formula  theory  remark  result
Zn$_{0.5625}$Cd$_{0.4375}$S$_{0.25}$Te$_{0.75}$/In$_{0.875}$Al$_{0.125}$As$_{0.625}$Sb$_{0.375}$ interface, (001) orientation, at the in-plane lattice constant of ZnSe  ML-HSE06+SOC  this method failed a lab check  hole barrier from the first layer into the second -0.63 eV
GaN(0001) contacted by HfNi$_2$Si$_2$  ML-r²SCAN with HSE06 band edges  this method failed a lab check  electron barrier 0.26 eV